Estimates, from a fitted model

# ML-estimated average volume per atom [Å³/atom]; ML-estimated Debye characteristic temperature [K]
LiCr2AsO9, 13.35 366
KSiAsS5, 25.1 231
ytterbium titanium boride (Yb6Ti4B43), 9.12 704
NaZnH4MoFO6, 11.36 343
LaRb3Si2O7, 17.28 337
K2C3SnO9, 13.06 382
Cu0.65Ga0.615Ge0.3713Sn0.0037S2, 19.74 323
KCl2Cu3, 20.5 208
Y2WSe3O12, 13.27 326
SnP2O6, 13.93 343
ZnN2O6, 12.00 280
IrNaO6Ca3 (space group R-3c), 12.47 403
O5H8Br3InAs, 14.26 210
KAgTe2C2O4F6, 15.77 197
lanthanum neodymium antimonide (La3Nd4Sb9), 29.8 222
Ir2MnSrBa2O9, 13.40 318
scandium molybdenum oxide (Sc2Mo2O7), 11.21 583
Ti-Mn compound Ti0.94Mn0.06 (space group No. 194), 17.14 370
Cd3GeH2SeO8, 12.28 303
Li2SiSF12, 11.87 305
Cs3IO4, 25.8 145
rubidium potassium silver fluoride (Rb2KAgF6), 18.16 227
Pt-Rh compound Pt3Rh, 14.68 277
K2Hg(SiSe3)2, 28.3 163